README: all listed values are machine-learned estimates of what the stated method would give and should not be cited as calculations or measurements. Some random noise has been added.

Applied to Ge (Fd-3m) containing an extra Na atom between lattice sites attached to a vacancy whose nearest neighbours include three Se, ML-predicted HSE06 gives the interstitial binding energy (relative to the existing neutral cluster and a distant neutral interstitial, positive if bound) as 2.2 eV.
ML-predicted r2SCAN | the Ta(110)-on-YOF(0001) (rhombohedral oxyfluoride structure) interface carrying 4.8 atoms/nm² of Mg (remark: not checked against measurements) | work of separation (relaxed separated slabs minus the joined interface, per unit area, with the impurity on its preferred side) | about 0.8 J/m2
Here the dopant segregation energy (positive if the dopant prefers the semiconductor interior to every interface site) for the Mn_i defect located at the SiGe(001)/amorphous SiO1.22N0.52 boundary (remark: an idealized interface; a learned potential made the glass) is given by ML-predicted r2SCAN as about -0.73 eV.
For reference, the ML-predicted r2SCAN+rVV10 film-substrate work of separation (including relaxation, with the impurity remaining on the surface where it is more stable) for Bi(0001) bonded to NiSi(011) (MnP structure) with 9.1 atoms/nm² of C in between (remark: this method has passed no lab check, and failed one on pairs that react) is 0.41 J/m2.
The neutral-state binding energy obtained with ML-predicted HSE06 for substitutional Zn on the B site and substitutional Re on the B site side by side in cubic BN is about 0.75 eV.
According to ML-predicted HSE06, the defect binding energy (pair and separate parts all uncharged, positive means bound) for the F_Ge substitutional defect and W substituting for Ge on neighbouring sites in SiGe, ordered as zinc blende (the real alloy is random) equals 1.53 eV.
Note on the nearest-neighbour configuration of one As atom in place of a host O atom and the La_Ti substitutional defect in rutile TiO2: pair binding energy (neutral charge states, negative if unbound) with ML-predicted HSE06 is 1.3 eV.
[ML-predicted HSE06] The sequential binding energy (energy with which the preformed neutral cluster holds one further neutral interstitial) for interstitial Cr held at a cluster of four Zn substituted next to a vacancy in Si (Fd-3m) is 2.70 eV.
The interstitial-to-cluster binding energy obtained with ML-predicted HSE06 for W at an interstitial site bound to a vacancy whose nearest neighbours include four Mg in Ge (Fd-3m) (remark: all defects neutral) is about 2.69 eV.
Modelling C at an interstitial site and an interstitial Hf atom side by side in La2O3 (P-3m1) with ML-predicted HSE06, one finds that the complex binding energy (sum of the two neutral formation energies minus that of the neutral pair) is 3.6 eV.
Applied to the Mo(110)/Mo2N(001) (anti-anatase structure) boundary decorated with F at a dose of 1.0e15 cm^-2 (remark: not checked against measurements), ML-predicted r2SCAN gives the work of separation as 1.1 J/m2.
Q: What is the ML-predicted HSE06 defect-pair binding energy for the product of one Pd atom in an interstitial position falling into a single B vacancy in zinc-blende BAs (remark: all defects neutral)? A: about 4.63 eV.
Turning to the 1NN complex of the Zn_In substitutional defect with the Mn-on-In substitution in InGaAs2, the ML-predicted HSE06 neutral-pair binding energy amounts to 0.10 eV.
For a system consisting of the Cr3Si/Si(001) interface with the B_i defect (remark: an idealized interface), the ML-predicted r2SCAN segregation energy per dopant atom is about -1.79 eV.
